These calculated values have been blurred a little, so none is exact.

In the case of a pair made of Ge at the Zr position and Ca at the Zr position in monoclinic ZrO₂ (P2₁/c), the Eb (Ca_Zr²⁻ + Ge_Zr²⁻ → (Ca_Zr–Ge_Zr)⁴⁻, positive = bound) from approximate hybrid DFT (HSE06) is about -0.4 eV.
System: a pair made of an O interstitial and an O interstitial in monoclinic ZrO₂; functional: approximate PBE0; Eb (Oᵢ⁰ + Oᵢ¹⁺ → (Oᵢ–Oᵢ)¹⁺, positive = bound): about 0.08 eV.
Based on approximate PBE0, the Eb (V_B¹⁻ + Hᵢ⁰ → (V_B–Hᵢ)¹⁻, positive = bound) for a pair made of the H interstitial and a B vacancy in h-BN (remark: v_B can rearrange into a lower defect) is estimated at 5.59 eV.
Approximate PBE0 | a pair made of the H interstitial and As at the Si position in low quartz (SiO₂) (remark: As_Si–H_i(+2) is lower with its parts further apart) | Eb (As_Si¹⁺ + Hᵢ¹⁺ → (As_Si–Hᵢ)²⁺, positive = bound) | -1.7 eV
The Eb (C_O³⁺ + Zr_Hf⁰ → (C_O–Zr_Hf)³⁺, positive = bound) that approximate PBE0 assigns to a pair made of Zr at the Hf position and C at the O position in monoclinic HfO₂ (P2₁/c) is -0.10 eV.
